Estimated by a model fitted to DFT

Calculations on a Ga_N-S_N pair in cubic BN (F-43m) with ML-estimated HSE (remark: shallow levels aren't counted) yield a (1+/0) level relative to the valence band maximum of 2.62 eV.

With ML-estimated HSE, we obtain for a Ca_Al-P_N pair in wurtzite AlN (remark: shallow levels aren't counted) a (3+/2+) level relative to the valence band maximum of 0.95 eV.

Calculations on Ca on Hf's site next to Ta on Hf's site in HfO2 (Pca21) with estimated HSE (remark: shallow levels aren't counted) yield a (2-/4-) level relative to the valence band maximum of 5.53 eV.

Calculations on a C_Ga-Ni_i pair in ZB GaAs with surrogate HSE (remark: shallow levels aren't counted) yield a (1+/1-) level relative to the valence band maximum of 1.09 eV.

Calculations on a Zr_Al-Na_i pair in α-Al2O3 with surrogate HSE (remark: shallow levels aren't counted) yield a (2+/1+) level relative to the valence band maximum of 5.56 eV.

Calculations on a defect pair of a substitutional Br impurity at the O site and an interstitial vanadium atom in α-SnO with ML-predicted HSE (remark: shallow levels aren't counted) yield a (3+/2+) level relative to the valence band maximum of 0.22 eV.

Calculations on an As_C-Be_i pair in diamond (C) with ML-HSE (remark: shallow levels aren't counted) yield a (0/1-) level relative to the valence band maximum of 5.19 eV.

With surrogate HSE, we obtain for a Li_Si-Ni_i pair in 4H-SiC (remark: shallow levels aren't counted) a (1+/0) level relative to the valence band maximum of 0.33 eV.

Calculations on Ag on Hf's site next to Te on O's site in HfSiO4 (I41/amd) with ML-predicted HSE (remark: shallow levels aren't counted) yield a (1-/2-) level relative to the valence band maximum of 2.91 eV.

With surrogate HSE, we obtain for a Be_i-Cl_i pair in c-Si (remark: shallow levels aren't counted) a (1+/0) level relative to the valence band maximum of 1.13 eV.

Calculations on a Sb_Si-Cu_i pair in zinc-blende Si0.5Ge0.5 (ordered alloy) with ML-HSE (remark: shallow levels aren't counted) yield a (2+/0) level relative to the valence band maximum of 0.62 eV.

With ML-estimated HSE, we obtain for N on O's site next to Sb on Y's site in cubic Y2O3 (Ia-3) (remark: shallow levels aren't counted) a (2+/1+) level relative to the valence band maximum of 1.45 eV.

Calculations on Be on Ga's site next to Te on N's site in wurtzite GaN (P63mc) with ML-predicted HSE (remark: shallow levels aren't counted) yield a (3+/2+) level relative to the valence band maximum of 0.01 eV.

With ML-HSE, we obtain for Ca on In's site next to Ti on In's site in bixbyite In2O3 (Ia-3) (remark: shallow levels aren't counted) a (2+/1+) level relative to the valence band maximum of 0.1 eV.

With ML-predicted HSE, we obtain for an In_Ga-Zn_Ga pair in β-Ga2O3 (remark: shallow levels aren't counted) a (1+/0) level relative to the valence band maximum of 0.65 eV.

With ML-estimated HSE, we obtain for an Ag_Si-F_O pair in alpha-quartz SiO2 (P3221) (remark: shallow levels aren't counted) a (1-/2-) level relative to the valence band maximum of 3.76 eV.